| formula | space group | system | functional | remark | result |
|---|---|---|---|---|---|
| crystalline W3Lu on amorphous HfO2 | - | - | ML-r2SCAN | a learned potential made the glass; this method failed a lab check | effective workfunction Φ_eff 3.67 eV |
| Ru2Ir | Cmcm | (111) surface | ML-r2SCAN | - | OH adsorption energy (r2SCAN) -0.48 eV |
| BiB15Se16(100) | Cm | - | ML-r2SCAN+rVV10 | - | surface energy 0.17 J m⁻² |
| PdF2-type CoF2 | - | - | ML-r2SCAN+U | without LO-TO splitting | ω_max(Γ) 452 cm-1 |
| Cr3Si/c-BN(110) stack | - | - | ML-r2SCAN with HSE06 band edges | this method failed a lab check | electron injection barrier 3.10 eV |
| glassy Si16.6Ti10.1La8O65.3 | - | - | ML-r2SCAN+rVV10 | a learned potential made the glass | energy of formation -3.27 eV atom⁻¹ |
| MgSiN2 | Pna21 | Mg migration by the vacancy mechanism, charge: 2, path: the easiest | ML-r2SCAN on a learned potential's paths | - | barrier height for migration 0.63 eV |
| film of YSb(100) on InSe(0001) (P63/mmc) | - | - | ML-r2SCAN+rVV10 with HSE06 band edges | this method failed a lab check | electron injection barrier -0.28 eV |